Estimates, from a fitted model

For each compound: ML-estimated band gap [eV]; ML-estimated total thermal conductivity [W/(m K)]; ML-estimated tensile modulus [GPa]; ML-estimated low-frequency dielectric constant
GaP0.997O0.003 [F-43m] | 2.26, 71, 136, 11.2
Ba0.9Eu0.1SnCu2Se4 | 1.63, 0.78, 50, 12.9
As2CaSe4 | 1.53, 1.09, 40.2, 21.2
Cs2SnCl4.4Br1.6 | 3.93, 0.64, 14.0, 6.5
MnTe0.92S0.08 | 1.69, 1.77, 50, 18.3
Cd(ScTe2)2 | 0.80, 1.43, 46.5, 16.2
Cd0.09Hg0.91Se | 0.58, 0.82, 39.1, 23.9
CsAsSe4 | 1.81, 0.70, 17.9, 9.6
Si0.8Sn0.2Ge | 0.90, 15.5, 119, 14.5
Zn2Se4Cl2O11 | 4.42, 1.61, 42.9, 7.6
Pb0.86Sn0.14Te | 0.17, 1.57, 62, 438
CsNa2As | 0.70, 0.87, 21.5, 17.0
Rb4Zr3Se15 | 1.82, 0.88, 31.4, 12.6
Hg4SI6 [C2/m] | 2.34, 0.305, 19.4, 17.0
KRhO2 [R-3m] | 1.86, 7.6, 166, 9.7
Sr3NdNb3Se12 | 1.19, 0.59, 54, 21.9